Task: estimate the ML-r2SCAN result for amorphous Co68B23P9 (remark: a learned potential made the glass).
Answer: formation energy E$_f$ -0.1 eV/atom

Q: What does ML-r2SCAN+rVV10 give for melt-quenched amorphous AlScO$_x$ (Al:Sc = 63:37) (remark: a learned potential made the glass)?
A: The formation energy E$_f$ is -3.4 eV/atom.

Q: What does ML-r2SCAN+rVV10 give for amorphous Al88Te6Zr6 oxide (remark: a learned potential made the glass)?
A: The formation energy E$_f$ is -3.1 eV/atom.

Q: What does ML-r2SCAN give for amorphous Ti73P20Sc4B3 (remark: a learned potential made the glass)?
A: The formation energy E$_f$ is -0.5 eV/atom.

Task: estimate the ML-r2SCAN+rVV10 result for amorphous La89Zr8Si3 oxynitride with 18% N (remark: a learned potential made the glass).
Answer: formation energy E$_f$ -3.2 eV/atom

Q: What does ML-r2SCAN+rVV10 give for amorphous Ge56Si30Al14 oxide (remark: a learned potential made the glass)?
A: The formation energy E$_f$ is -2.3 eV/atom.

Q: What does ML-r2SCAN+rVV10 give for melt-quenched amorphous Y$_{0.51}$Al$_{0.22}$Hf$_{0.19}$Si$_{0.08}$O$_x$ (remark: a learned potential made the glass)?
A: The formation energy E$_f$ is -3.6 eV/atom.

Task: estimate the ML-r2SCAN+rVV10 result for melt-quenched amorphous Al$_{0.66}$C$_{0.24}$H$_{0.1}$ (density 2.586 g/cm³) (remark: a learned potential made the glass).
Answer: formation energy E$_f$ 0.1 eV/atom

Task: estimate the ML-r2SCAN+rVV10 result for melt-quenched amorphous Ti$_{0.76}$Mg$_{0.19}$Ge$_{0.05}$O$_x$ (remark: a learned potential made the glass).
Answer: formation energy E$_f$ -3.2 eV/atom

Q: What does ML-r2SCAN+rVV10 give for melt-quenched amorphous La$_{0.48}$Ti$_{0.39}$Sc$_{0.13}$O$_x$ (remark: a learned potential made the glass)?
A: The formation energy E$_f$ is -3.6 eV/atom.

Q: What does ML-r2SCAN give for melt-quenched amorphous Fe$_{0.59}$B$_{0.27}$P$_{0.14}$ (remark: a learned potential made the glass)?
A: The formation energy E$_f$ is -0.1 eV/atom.

Q: What does ML-r2SCAN give for melt-quenched amorphous P$_{0.7}$Mo$_{0.17}$Pd$_{0.13}$ (remark: a learned potential made the glass)?
A: The formation energy E$_f$ is -0.1 eV/atom.

Task: estimate the ML-r2SCAN+rVV10 result for amorphous Al94Ta6 oxide (remark: a learned potential made the glass).
Answer: formation energy E$_f$ -3.2 eV/atom

Task: estimate the ML-r2SCAN+rVV10 result for melt-quenched amorphous TiSiHfO$_x$ (Ti:Si:Hf = 44:34:22) (remark: a learned potential made the glass).
Answer: formation energy E$_f$ -3.3 eV/atom

Q: What does ML-r2SCAN+rVV10 give for melt-quenched amorphous Ca$_{0.34}$Al$_{0.29}$Ge$_{0.23}$Si$_{0.14}$O$_x$ (remark: a learned potential made the glass)?
A: The formation energy E$_f$ is -2.9 eV/atom.

Q: What does ML-r2SCAN+rVV10 give for melt-quenched amorphous silicon boron oxynitride (Si$_{0.93}$B$_{0.07}$O$_{0.136}$N$_{1.22}$) (remark: a learned potential made the glass)?
A: The formation energy E$_f$ is -1.2 eV/atom.

Q: What does ML-r2SCAN+rVV10 give for melt-quenched amorphous Ti$_{0.39}$Ta$_{0.33}$Ge$_{0.19}$Nb$_{0.09}$O$_x$ (remark: a learned potential made the glass)?
A: The formation energy E$_f$ is -2.9 eV/atom.

Q: What does ML-r2SCAN+rVV10 give for amorphous Ge28Ga34Ag38 (remark: a learned potential made the glass)?
A: The formation energy E$_f$ is 0.2 eV/atom.

Task: estimate the ML-r2SCAN+rVV10 result for melt-quenched amorphous silicon aluminum oxynitride (Si$_{0.63}$Al$_{0.37}$O$_{1.556}$N$_{0.173}$) (remark: a learned potential made the glass).
Answer: formation energy E$_f$ -2.8 eV/atom

Q: What does ML-r2SCAN+rVV10 give for melt-quenched amorphous yttrium aluminum oxynitride (Y$_{0.9}$Al$_{0.1}$O$_{1.128}$N$_{0.248}$) (remark: a learned potential made the glass)?
A: The formation energy E$_f$ is -3.3 eV/atom.

Task: estimate the ML-r2SCAN+rVV10 result for melt-quenched amorphous B$_{0.47}$Al$_{0.27}$Si$_{0.2}$Y$_{0.06}$O$_x$ (remark: a learned potential made the glass).
Answer: formation energy E$_f$ -2.9 eV/atom

Task: estimate the ML-r2SCAN+rVV10 result for melt-quenched amorphous Ga$_{0.66}$S$_{0.34}$ (remark: a learned potential made the glass).
Answer: formation energy E$_f$ -0.3 eV/atom

Q: What does ML-r2SCAN give for a-Fe$_{0.82}$B$_{0.15}$Si$_{0.03}$ (remark: a learned potential made the glass)?
A: The formation energy E$_f$ is 0.0 eV/atom.

Q: What does ML-r2SCAN+rVV10 give for melt-quenched amorphous Hf$_{0.67}$Y$_{0.22}$Ta$_{0.11}$O$_x$ (remark: a learned potential made the glass)?
A: The formation energy E$_f$ is -3.7 eV/atom.

Task: estimate the ML-r2SCAN+rVV10 result for melt-quenched amorphous Sn$_{0.42}$In$_{0.21}$Zn$_{0.2}$Ge$_{0.17}$O$_x$ (remark: a learned potential made the glass).
Answer: formation energy E$_f$ -1.7 eV/atom

Task: estimate the ML-r2SCAN+rVV10 result for melt-quenched amorphous Zr$_{0.72}$La$_{0.28}$O$_x$ (remark: a learned potential made the glass).
Answer: formation energy E$_f$ -3.7 eV/atom

Q: What does ML-r2SCAN+rVV10 give for amorphous Ti72W28 oxide (remark: a learned potential made the glass)?
A: The formation energy E$_f$ is -2.9 eV/atom.

Task: estimate the ML-r2SCAN+rVV10 result for melt-quenched amorphous Ge$_{0.52}$Ga$_{0.23}$Hf$_{0.14}$W$_{0.11}$O$_x$ (remark: a learned potential made the glass).
Answer: formation energy E$_f$ -2.1 eV/atom

Task: estimate the ML-r2SCAN+rVV10 result for melt-quenched amorphous Se$_{0.47}$As$_{0.34}$Te$_{0.19}$ (remark: a learned potential made the glass).
Answer: formation energy E$_f$ 0.0 eV/atom

Task: estimate the ML-r2SCAN result for a-Fe$_{0.66}$Ni$_{0.18}$Si$_{0.09}$B$_{0.07}$ (remark: a learned potential made the glass).
Answer: formation energy E$_f$ 0.0 eV/atom

Task: estimate the ML-r2SCAN result for a-Fe$_{0.77}$P$_{0.16}$Si$_{0.07}$ (remark: a learned potential made the glass).
Answer: formation energy E$_f$ -0.1 eV/atom

Task: estimate the ML-r2SCAN result for amorphous Au61Ti39 (remark: a learned potential made the glass).
Answer: formation energy E$_f$ -0.3 eV/atom